Output of a DFT surrogate for known or invented materials (not simulated directly)

* Sc4MgS7 [Cm, monoclinic]: ML-DFT-HSE06 optical permittivity ε_opt 6.70
* Na2PdF5 [C2/c, monoclinic]: ML-r2SCAN+rVV10 shear modulus G 17.8 GPa
* K2Li4Tl2H2Br2O3 [P-1, triclinic]: ML-DFT-r2SCAN estimated band-gap energy 3.09 eV
* NaSbBrF3 [Pbca]: ML-DFT-r2SCAN estimated band-gap energy 4.46 eV